Properties predicted by machine learning.

[ML-HSE06+SOC] Hg0.375Zn0.375Cd0.25S0.125Se0.5625Te0.3125/In0.1875Al0.625Ga0.1875As0.25Sb0.75 on GaSb(001) (remark: this method failed a lab check): conduction band offset of In0.1875Al0.625Ga0.1875As0.25Sb0.75 with respect to Hg0.375Zn0.375Cd0.25S0.125Se0.5625Te0.3125 = 1.09 eV
[ML-r2SCAN] Ba4PdAl (F-43m), Al and Pd on each other's sites, charge: 0: ΔE for site exchange of a nearby atom pair = 0.62 eV